Surrogate-model predictions

surrogate HSE predicts that a complex of Ga-site W and O-site S in β-Ga2O3 has a complex binding energy for S(O)^{0} + W(Ga)^{0} -> (S(O)–W(Ga))^{0} (positive = bound) of 0.09 eV.
ML-predicted HSE predicts that N migration by the vacancy mechanism in Y3Al5O12 (Ia-3d) (garnet, on O's site, paired with a vacancy of O, charge +3) has a migration barrier of 1.4 eV.